Estimates for ideal, clean interfaces

According to estimated r2SCAN+rVV10, P21/m HfTe3(001) on Pm-3m LaPd3(100) has a separation work of 1.61 J/m².
At the estimated r2SCAN+rVV10 level, Pnma FeB(110) on I-42d CuAlTe2(110) (remark: this method failed a lab check: work of separation) shows a separation work of 1.38 J/m².
At the estimated r2SCAN+rVV10 level, Cu(100)/NiSi3P4(100) (remark: this method failed a lab check: work of separation) shows a separation work of 2.33 J/m².
At the estimated r2SCAN+rVV10 level, La(001)/SrMoO3(110) (remark: this method has passed no lab check, and failed one on pairs that react) shows an ideal work of separation (W_sep) of 2.32 J/m².
According to estimated r2SCAN+rVV10, NbAs(001)/TaN(11-20) (P-6m2) has a separation work of 4.11 J/m².
According to estimated r2SCAN+rVV10, CuZn(110)/MgF2(110) (remark: this method failed a lab check: a work of adhesion's change between two substrates) has an ideal work of separation (W_sep) of 0.47 J/m².
At the estimated r2SCAN+rVV10 level, TeO2(110)/CaWO4(112) shows a separation work of 0.79 J/m².
According to estimated r2SCAN+rVV10, Au(100)/SiC2N4(110) (remark: this method failed a lab check: work of separation) has a separation work of 0.38 J/m².
At the estimated r2SCAN+rVV10 level, P42/mnm IrO2(110) on Fm-3m RbBr(110) (remark: this method failed a lab check: work of separation) shows a separation work of 0.96 J/m².
According to estimated r2SCAN+rVV10, Nb3Te(100)/V3Ge(100) has a separation work of 3.9 J/m².
According to estimated r2SCAN+rVV10, P42/m PdS(101) on Pm-3m LaAlO3(110) has a separation work of 1.34 J/m².
At the estimated r2SCAN+rVV10 level, Ti2GaC(10-10)/CaO2H2(0001) (remark: this method failed a lab check: work of separation) shows a separation work of 0.83 J/m².
According to estimated r2SCAN+rVV10, P-6m2 WC(10-10) on Fm-3m Ba2MgWO6(110) (remark: this method failed a lab check: work of separation) has a separation work of 1.57 J/m².
According to estimated r2SCAN+rVV10, HgF2(110)/LaGaO3(100) has a separation work of 1.97 J/m².
According to estimated r2SCAN+rVV10, AgMg(110) on In2O3(0001) (corundum structure) (remark: this method failed a lab check: a work of adhesion's change between two substrates) has an ideal work of separation (W_sep) of 2.42 J/m².
At the estimated r2SCAN+rVV10 level, cubic CdS(110)/AlInAs2(112) [zincblende (110)] shows a separation work of 1.42 J/m².
According to estimated r2SCAN+rVV10, PdCu3(111)/BaCO3(100) (remark: this method failed a lab check: work of separation) has a separation work of 0.73 J/m².
At the estimated r2SCAN+rVV10 level, Im-3m Na(100) on P63/mmc BaAgP(10-10) (remark: this method failed a lab check: work of separation) shows a separation work of 0.64 J/m².
According to estimated r2SCAN+rVV10, YAg(100)/NaHoS2(10-14) (remark: this method failed a lab check: work of separation) has a separation work of 1.54 J/m².
According to estimated r2SCAN+rVV10, Fm-3m Li2O(111) on P63/mmc Na3As(0001) has a separation work of 0.39 J/m².
According to estimated r2SCAN+rVV10, MnAs(10-11)/Ta(110) has a separation work of 3.56 J/m².
According to estimated r2SCAN+rVV10, hexagonal Co(10-10)/BaPd(010) has a separation work of 1.66 J/m².
According to estimated r2SCAN+rVV10, YH2(110)/Bi2TeO6(010) (remark: this method failed a lab check: work of separation) has a separation work of 3.47 J/m².
At the estimated r2SCAN+rVV10 level, ZrNi3(10-10)/SrGa4(101) shows a separation work of 3.08 J/m².
At the estimated r2SCAN+rVV10 level, CuPd(110) on N-ended Ta2N(11−21) (ε-Fe2N structure) (remark: this method has passed no lab check, and failed one on pairs that react) shows an ideal work of separation (W_sep) of 2.63 J/m².
At the estimated r2SCAN+rVV10 level, Fm-3m PaN(111) on P6322 BaAl2O4(0001) (remark: this method failed a lab check: work of separation) shows a separation work of 1.96 J/m².
According to estimated r2SCAN+rVV10, TiAl(001)/Pb(111) has a separation work of 2.61 J/m².
According to estimated r2SCAN+rVV10, NbP(001)/LaTe(100) has a separation work of 2.32 J/m².
According to estimated r2SCAN+rVV10, I-4 Cu2ZnGeTe4(100) on P6/mmm Li3N(11-20) has a separation work of 1.36 J/m².
According to estimated r2SCAN+rVV10, Ga(010)/Mo2N(100) (remark: this method has passed no lab check, and failed one on pairs that react) has an ideal work of separation (W_sep) of 2.71 J/m².
At the estimated r2SCAN+rVV10 level, CoGa3(001)/SrTiO3(100) (remark: this method failed a lab check: work of separation) shows a separation work of 1.35 J/m².
According to estimated r2SCAN+rVV10, Fd-3m Bi2Ru2O7(111) on P-62m CaAgAs(0001) (remark: this method failed a lab check: work of separation) has a separation work of 1.63 J/m².